Estimates, from a fitted model

# ML-estimated enthalpy of formation [eV/atom]; ML-estimated highest phonon frequency [THz]; ML-estimated atomic volume [Å³ per atom]
HfFeAgF7 (hafnium iron silver fluoride): -2.96 18 13.99
KYCl4 (potassium yttrium chloride): -2.52 8.2 29.3
Rb3C2Br5F18: -1.57 29 18.08
AlSeI: -0.97 14 32.8
Cr2Si2Se7: -0.62 16 22.3
MgIrGe: -0.50 9.7 16.34
K4Mo5O17 (potassium molybdenum oxide): -2.11 29 16.34
Cd-Fe compound Cd24Fe5: 0.09 5.8 20.0